Al3RhRu2 (Cmmm) | ML-r2SCAN | intensity reflection coefficient at 633 nm 37.5 %
Y6ZnTi2S14 (P3) | ML-r²SCAN shifted to the HSE06 gap | RI at 589 nm (along c) 3.12
As2AuSc (P4/nmm) | ML-r2SCAN | 13 component of the elastic stiffness tensor in Voigt notation 73 GPa
TiP2O7 (titanium diphosphate) (P21) | ML-r²SCAN + spin-orbit coupling | valence-band spin splitting 0.00 meV